# Surrogate-model predictions for materials that may not exist

ZrCu2Y2 in P4/mbm, no. 127 by ML-r²SCAN -> optical reflectivity R at 450 nm 47.7 %
Y6SiAs2Se3 in C2/m, no. 12 by ML-r²SCAN -> optical reflectivity R at 450 nm 29.0 %
BeCaLi in P-6m2, no. 187 by ML-r²SCAN -> optical reflectivity R at 450 nm 69.4 %
Co4FeTi3Zr2 in Cmme, no. 67 by ML-r²SCAN -> optical reflectivity R at 450 nm 54.6 %